At the ML-DFT (r2SCAN) level, F3InNb6S5 [P-6, no. 174] shows a figure of merit ρλ along the optimal transport axis of 18.2 ×10⁻¹⁶ Ω m².

According to ML-r²SCAN+U, CoFeGaO7Sc2 [P6_3mc, no. 186] (at 300 kelvin) has a frequency below which phonons contribute 90% of κ_L of 185 cm⁻¹.

According to ML-DFT (r2SCAN), Sr2BiO2Br [R-3m] has a lattice vibrational free energy at 600 K of -162 meV atom⁻¹.

At the ML-r²SCAN+rVV10 and r²SCAN level, CaSbS2Br [Pnma] shows a polaron binding energy for electrons of 55 meV.